Estimates for ideal, clean interfaces

{"compound": "P6/mmm YSi2(10-11) on Fm-3m Ir(110)", "method": "ML-r2SCAN+rVV10", "work of separation per unit area [J/m²]": 4.7}
{"compound": "L10 platinum manganese (110)/ilmenite-type calcium stannate (101̄4)", "method": "ML-r2SCAN+rVV10", "remark": "this method failed a lab check: work of separation", "work of separation per unit area [J/m²]": 1.8}
{"compound": "zirconium (0001) bonded to yttrium orthoaluminate (001)", "method": "ML-r2SCAN+rVV10", "remark": "this method failed a lab check: a work of adhesion's change between two substrates", "interface separation energy [J/m²]": 2.4}
{"compound": "P2/c YTaO4(001) on P21/m ZrSe3(001)", "method": "ML-r2SCAN+rVV10", "work of separation per unit area [J/m²]": 0.3}
{"compound": "Pnma FeB(110) on I4/mmm Ba3In2O6(001)", "method": "ML-r2SCAN+rVV10", "remark": "this method failed a lab check: work of separation", "work of separation per unit area [J/m²]": 1.3}
{"compound": "cubic zirconium carbide (100)/tetragonal tellurium dioxide (101)", "method": "ML-r2SCAN+rVV10", "remark": "this method failed a lab check: work of separation", "work of separation per unit area [J/m²]": 1.4}
{"compound": "Cmc21 WP2(010) on P213 RuGe(100)", "method": "ML-r2SCAN+rVV10", "remark": "this method failed a lab check: work of separation", "work of separation per unit area [J/m²]": 2.7}
{"compound": "cubic LaMg (100)/cubic Co₂MnSi (211)", "method": "ML-r2SCAN+rVV10", "work of separation per unit area [J/m²]": 3}
{"compound": "tetragonal krypton difluoride (112)/rhombohedral nickel titanate (0001)", "method": "ML-r2SCAN+rVV10", "work of separation per unit area [J/m²]": 1.2}
{"compound": "orthorhombic BaAg₂ (121)/rhombohedral LaCuO₂ (011̄2)", "method": "ML-r2SCAN+rVV10", "remark": "this method failed a lab check: work of separation", "work of separation per unit area [J/m²]": 0.9}
{"compound": "calcium (111) bonded to calcium zirconate (001)", "method": "ML-r2SCAN+rVV10", "remark": "this method failed a lab check: a work of adhesion's change between two substrates", "interface separation energy [J/m²]": 1.1}
{"compound": "tetragonal Zr₂Ni (101)/MAX-phase V₂GaC (0001)", "method": "ML-r2SCAN+rVV10", "work of separation per unit area [J/m²]": 4.1}
{"compound": "Fm-3m Cu(100) on Fm-3m CdO(100)", "method": "ML-r2SCAN+rVV10", "remark": "this method failed a lab check: work of separation", "work of separation per unit area [J/m²]": 1.5}
{"compound": "tetragonal Zr₃Ge (100)/CsCl-type NdHg (110)", "method": "ML-r2SCAN+rVV10", "work of separation per unit area [J/m²]": 2.5}
{"compound": "cubic YPd₃ (110)/monoclinic gallium oxide (100)", "method": "ML-r2SCAN+rVV10", "remark": "this method failed a lab check: work of separation", "work of separation per unit area [J/m²]": 1.5}
{"compound": "Co(0001) on Ta-ended Ta2N(0001) (ε-Fe2N structure)", "method": "ML-r2SCAN+rVV10", "remark": "this method has passed no lab check, and failed one on pairs that react", "interface separation energy [J/m²]": 5.7}
{"compound": "cubic SrHg (110)/cubic LaRu₂ (100)", "method": "ML-r2SCAN+rVV10", "work of separation per unit area [J/m²]": 1.9}
{"compound": "tetragonal Ba₄Sb₂O (101)/rhombohedral SmSI (0001)", "method": "ML-r2SCAN+rVV10", "work of separation per unit area [J/m²]": 0.4}
{"compound": "Cu₃Au (111) bonded to lanthanum indate (010)", "method": "ML-r2SCAN+rVV10", "remark": "this method failed a lab check: a work of adhesion's change between two substrates", "interface separation energy [J/m²]": 1.9}
{"compound": "P4/mmm MnIr(112) on I4/mcm Ir3Si(101)", "method": "ML-r2SCAN+rVV10", "work of separation per unit area [J/m²]": 4.6}
{"compound": "rhombohedral bismuth (0001)/monoclinic Co₂Al₉ (101)", "method": "ML-r2SCAN+rVV10", "work of separation per unit area [J/m²]": 1.2}
{"compound": "lithium (110) bonded to beryllium oxide (101̄0)", "method": "ML-r2SCAN+rVV10", "remark": "this method failed a lab check: a work of adhesion's change between two substrates", "interface separation energy [J/m²]": 0.6}
{"compound": "P63mc Ru7B3(10-10) on P3121 BeF2(10-10)", "method": "ML-r2SCAN+rVV10", "remark": "this method failed a lab check: work of separation", "work of separation per unit area [J/m²]": 0.9}
{"compound": "hexagonal YCu₅ (101̄0)/trigonal nickel ditelluride (0001)", "method": "ML-r2SCAN+rVV10", "work of separation per unit area [J/m²]": 2.1}